# Neural-network predictions for real and hypothetical materials

an ML model of a dielectric-dependent hybrid+SOC gives PbZr0.75Ti0.25O3/KTa0.5Sb0.5O3 on La0.5Bi0.5LuO3(001) (remark: this method failed a lab check) an electron barrier from the first layer into the second of 0.06 eV. an ML model of a dielectric-dependent hybrid+SOC predicts that the Ca0.5Sr0.5TiO3/CaSnO3 heterojunction, pseudomorphic on LaAl0.5Ga0.5O3(001) (remark: this method failed a lab check) has an electron barrier from the first layer into the second of 0.73 eV. an ML model of a dielectric-dependent hybrid+SOC predicts that the CaHf0.25Zr0.75O3/YScO3 heterojunction, pseudomorphic on AgTa0.75Nb0.25O3(001) (remark: this method failed a lab check) has an electron barrier from the first layer into the second of 1.02 eV. an ML model of a dielectric-dependent hybrid+SOC gives the KTaO3/NaNbO3 heterojunction, pseudomorphic on YLuO3(001) (remark: this method failed a lab check) an electron barrier from the first layer into the second of -0.45 eV. an ML model of a dielectric-dependent hybrid+SOC predicts that the Ca0.5Ba0.5HfO3/YInO3 heterojunction, pseudomorphic on BiAl0.25Sc0.75O3(001) (remark: this method failed a lab check) has an electron barrier from the first layer into the second of -0.47 eV. an ML model of a dielectric-dependent hybrid+SOC predicts that the NaSb0.5Ta0.5O3/BiAlO3 heterojunction, pseudomorphic on LSAT(001) (remark: this method failed a lab check) has an electron barrier from the first layer into the second of -1.46 eV. an ML model of a dielectric-dependent hybrid+SOC gives the Bi0.5Y0.5ScO3/NaNb0.25Ta0.75O3 heterojunction, pseudomorphic on LSAT(001) (remark: this method failed a lab check) an electron barrier from the first layer into the second of -1.26 eV. an ML model of a dielectric-dependent hybrid+SOC gives BaHf0.25Ti0.75O3/Y0.5Bi0.5Al0.25Sc0.75O3 on La0.5Bi0.5Al0.5Sc0.5O3(001) (remark: this method failed a lab check) an electron barrier from the first layer into the second of 1.74 eV. an ML model of a dielectric-dependent hybrid+SOC predicts that the BaSnO3/SrZrO3 heterojunction, pseudomorphic on LaInO3(001) (remark: this method failed a lab check) has an electron barrier from the first layer into the second of 2.89 eV. an ML model of a dielectric-dependent hybrid+SOC predicts that the Pb0.5Sr0.5TiO3/BaSnO3 heterojunction, pseudomorphic on SrTiO3(001) (remark: this method failed a lab check) has an electron barrier from the first layer into the second of -0.52 eV. an ML model of a dielectric-dependent hybrid+SOC predicts that the LaGaO3/LaAlO3 heterojunction, pseudomorphic on SrTiO3(001) (remark: this method failed a lab check) has an electron barrier from the first layer into the second of -0.20 eV. an ML model of a dielectric-dependent hybrid+SOC gives Ba0.5Pb0.5HfO3/KNbO3 on BaSnO3(001) (remark: this method failed a lab check) an electron barrier from the first layer into the second of -1.91 eV. an ML model of a dielectric-dependent hybrid+SOC predicts that the PbSnO3/CaSnO3 heterojunction, pseudomorphic on BaZrO3(001) (remark: this method failed a lab check) has an electron barrier from the first layer into the second of 0.06 eV. an ML model of a dielectric-dependent hybrid+SOC gives SrSn0.25Ti0.75O3/Sr0.5Pb0.5TiO3 on KTa0.75Sb0.25O3(001) (remark: this method failed a lab check) an electron barrier from the first layer into the second of -0.11 eV. an ML model of a dielectric-dependent hybrid+SOC gives KTa0.25Nb0.75O3/La0.5Y0.5Ga0.25Sc0.75O3 on LaGaO3(001) (remark: this method failed a lab check) an electron barrier from the first layer into the second of 3.52 eV. an ML model of a dielectric-dependent hybrid+SOC predicts that β-Al1.25Ga0.75O3/β-Al0.75In0.5Ga0.75O3 on β-Al0.5In0.25Ga1.25O3(001) (remark: this method failed a lab check) has an electron barrier from the first layer into the second of -0.98 eV. an ML model of a dielectric-dependent hybrid+SOC gives the SrHfO3/Ba0.5Sr0.5Zr0.75Hf0.25O3 heterojunction, pseudomorphic on NdScO3(001) (remark: this method failed a lab check) an electron barrier from the first layer into the second of -0.78 eV. an ML model of a dielectric-dependent hybrid+SOC predicts that the Bi0.5Y0.5ScO3/Ba0.5Ca0.5Zr0.25Hf0.75O3 heterojunction, pseudomorphic on SrZr0.5Ti0.5O3(001) (remark: this method failed a lab check) has an electron barrier from the first layer into the second of 0.36 eV. an ML model of a dielectric-dependent hybrid+SOC predicts that the β-Ga1.75Al0.25O3/β-Ga2O3 heterojunction, pseudomorphic on β-In0.25Ga1.75O3(010) (remark: this method failed a lab check) has an electron barrier from the first layer into the second of -0.22 eV. an ML model of a dielectric-dependent hybrid+SOC gives β-AlIn0.25Ga0.75O3/β-Al1.25In0.5Ga0.25O3 on β-Ga2O3(010) (remark: this method failed a lab check) an electron barrier from the first layer into the second of -0.22 eV. an ML model of a dielectric-dependent hybrid+SOC gives the PbTiO3/KNbO3 heterojunction, pseudomorphic on Sr0.5Pb0.5Zr0.75Ti0.25O3(001) (remark: this method failed a lab check) an electron barrier from the first layer into the second of -0.37 eV. an ML model of a dielectric-dependent hybrid+SOC gives the β-Ga2O3/β-Ga0.75Al1.25O3 heterojunction, pseudomorphic on β-Al1.5In0.5O3(−201) (remark: this method failed a lab check) an electron barrier from the first layer into the second of 1.03 eV. an ML model of a dielectric-dependent hybrid+SOC gives the β-Ga1.25Al0.75O3/β-AlGaO3 heterojunction, pseudomorphic on β-In0.25Ga1.75O3(001) (remark: this method failed a lab check) an electron barrier from the first layer into the second of 0.25 eV. an ML model of a dielectric-dependent hybrid+SOC predicts that the Pb0.5Sr0.5SnO3/Ba0.5Pb0.5Hf0.75Ti0.25O3 heterojunction, pseudomorphic on BaHf0.75Ti0.25O3(001) (remark: this method failed a lab check) has an electron barrier from the first layer into the second of 0.73 eV.